Estimated by a model fitted to DFT

When the tellurium–niobium complex (TeO–NbHf) in monoclinic HfO₂ in P2₁/c is calculated with ML-estimated HSE06 hybrid DFT, the binding energy of the complex (positive means attraction) for neutral pair from neutral constituents is 0.61 eV.